# Neural-network predictions (not first-principles results)

Calculations on a (110)-oriented InPdZn surface [Pbcm] with ML-r²SCAN yield a surface energy of 1.0 J/m².